Ba₀.₅Sr₀.₅Hf₀.₅Ti₀.₅O₃/Ca₀.₅Pb₀.₅SnO₃ interface (substrate: K₀.₅Ag₀.₅NbO₃(001)) / an ML model of a dielectric-dependent hybrid + spin-orbit coupling (remark: this method failed a lab check) / hole barrier from the first layer into the second: -0.93 eV
Ba₄Sc₃Ag₅Te₉Se₂ in P1 / ML-r2SCAN+rVV10 / mean electron mass: 0.89 m_e
C₆H₁₂O₄Mo in P2₁ / ML-r2SCAN+rVV10 / estimated band gap: 3.25 eV
TlSrAsO4 in P212121 / ML-r²SCAN (remark: without LO-TO splitting) / top optical phonon: 829 cm-1
LaBi₃Se₆ in P2₁/m, Eu replacing La (Eu_La) / ML-HSE06 (remark: further charges may be stable) / transition level above valence band (0/-1): 0.42 eV
K₃Be₄Al₂Bi₂P₃ in Fddd, vacancy on the K sublattice (V_K) / ML-HSE06 (remark: further charges may be stable) / transition level above valence band (0/-1): 0.03 eV
Ni₃Ge in Cmcm / ML-r²SCAN / shear modulus: 69 GPa
cubic TiIr₃(100)/monoclinic yttrium orthosilicate (10-1) / ML-r2SCAN+rVV10 with HSE06 band edges (remark: this method failed a lab check) / electron barrier: 2.37 eV